Estimates, from a fitted model

For each compound: ML-estimated θ_D [K]; ML-estimated mean atomic volume [Å^3]
HoAl1.95Pb0.05 is 390, 20.2
Sr3ZnOsO6 is 370, 13.64
Bi1.55Pb0.45Pd is 160, 24.6
IRh2Se3.77Te0.23 is 210, 22.1
La6AsS4 is 250, 26.3
BiInOSe is 180, 22.3
ErIn5Pd is 220, 22.6
SrGa0.62Al0.38Ge is 280, 24.9
LuPd0.136Ni0.544Si3.13 is 450, 16.36
CsPr2In2Ir2 is 150, 27.3
In2Ag3SI7 is 100, 36.3
Fe2SiTe4 is 180, 25.0
NdGa2Si2 is 330, 20.4
P7Hf3 is 430, 16.46
YAsPd2 is 220, 17.89
Sr3CeNbC3O13 is 410, 13.25